* Cs2Li14Pb3O14 (P21/c): ML-r2SCAN estimated least direct gap 2.4 eV
* monoclinic CsY<sub>3</sub>Te<sub>4</sub>Cl<sub>2</sub> (P2<sub>1</sub>/c): ML-HSE06 estimated least direct gap 1.8 eV
* triclinic IrAs<sub>3</sub>O<sub>9</sub> (P-1): ML-HSE06 estimated least direct gap 2.7 eV
* CsTlTiS3 (P-1): ML-HSE06 estimated least direct gap 2.7 eV
* tetragonal Mn<sub>2</sub>SnO<sub>6</sub> (P4<sub>2</sub>/mnm): ML-r2SCAN+U estimated least direct gap 1.1 eV
* C13H8ClTlN5O (P21/m): ML-r2SCAN+rVV10 estimated least direct gap 1.6 eV
* triclinic Fr<sub>2</sub>SrZn<sub>3</sub>H<sub>7</sub>N (P-1): ML-HSE06 estimated least direct gap 3.7 eV
* monoclinic Tl<sub>2</sub>ZrF<sub>6</sub> (P2<sub>1</sub>/c): ML-PBE0 estimated least direct gap 7.0 eV
* Ba3CeMnS6 (R-3c): ML-r2SCAN+rVV10 estimated least direct gap 0.6 eV
* triclinic C<sub>21</sub>H<sub>14</sub>BrPO (P-1): ML-HSE06 estimated least direct gap 3.8 eV
* monoclinic Cu<sub>2</sub>SiSe<sub>3</sub> (Cc): ML-HSE06+D3 estimated least direct gap 1.5 eV
* C6H14FNO3Cu (P-1): ML-r2SCAN+rVV10 estimated least direct gap 2.0 eV
* tetragonal ordered Sr<sub>0.5</sub>Ca<sub>0.5</sub>Te (P4/mmm): ML-HSE06 estimated least direct gap 2.5 eV
* triclinic MnSbH<sub>20</sub>C<sub>28</sub>O<sub>4</sub> (P-1): ML-r2SCAN+rVV10 estimated least direct gap 2.7 eV
* monoclinic V<sub>2</sub>O<sub>5</sub> (C2/c): ML-GW (G0W0 from r2SCAN) estimated least direct gap 2.6 eV
* GdOCl (P63mc): ML-HSE06 estimated least direct gap 6.1 eV
* tetragonal Ba<sub>13</sub>Sn<sub>8</sub>Si<sub>6</sub>Sb<sub>22</sub> (I-42m): ML-HSE06 estimated least direct gap 1.1 eV
* orthorhombic InBiS<sub>3</sub> (Pnma): ML-HSE06 estimated least direct gap 2.3 eV
* Cs6Th3ZrSe5S6 (P-1): ML-HSE06 estimated least direct gap 2.8 eV
* orthorhombic Al<sub>2</sub>Pd<sub>4</sub>Br<sub>9</sub>Cl<sub>9</sub> (Pbcm): ML-HSE06 estimated least direct gap 1.7 eV
* rhombohedral AcScO<sub>3</sub> (R-3c): ML-r2SCAN+U estimated least direct gap 4.7 eV
* triclinic Na<sub>6</sub>GaAs<sub>3</sub> (P-1): ML-r2SCAN estimated least direct gap 1.1 eV
* CeGePN (R-3m): ML-r2SCAN+rVV10 estimated least direct gap 0.4 eV
* triclinic PH<sub>27</sub>RuC<sub>31</sub>O<sub>10</sub> (P-1): ML-r2SCAN+rVV10 estimated least direct gap 2.2 eV
* Li3AlF6 (R-3c): ML-r2SCAN estimated least direct gap 8.7 eV
* PbThN2 (R-3m): ML-r2SCAN+rVV10 estimated least direct gap 1.7 eV
* monoclinic SrRuBO5 (C2/c, #15): ML-HSE06 estimated least direct gap 2.1 eV
* monoclinic K<sub>2</sub>NaHgCl<sub>6</sub> (P2<sub>1</sub>/c): ML-r2SCAN estimated least direct gap 0.4 eV
* orthorhombic Sb<sub>2</sub>SiS<sub>5</sub> (P2<sub>1</sub>2<sub>1</sub>2): ML-r2SCAN+rVV10 estimated least direct gap 2.1 eV
* orthorhombic Ca<sub>3</sub>B<sub>2</sub>N<sub>4</sub> (Immm): ML-HSE06 estimated least direct gap 2.8 eV
* K3GaRh2O6 (C2/m): ML-r2SCAN estimated least direct gap 2.2 eV
* monoclinic Cs<sub>16</sub>Mn<sub>7</sub>SnI<sub>8</sub>Br<sub>24</sub> (Cm): ML-HSEsol estimated least direct gap 3.3 eV